According to ML-r2SCAN, NiPd on amorphous ZrO2 with 7 O/nm² between them (remark: a learned potential made the glass) has a work of adhesion W_ad for rigid separation of 2.39 J/m2.
At the ML-r2SCAN level, amorphous Fe–Co–B (35 at.% Fe, 22 at.% Co and 43 at.% B) (remark: a learned potential made the glass) shows an energy of formation of -0.04 eV/atom.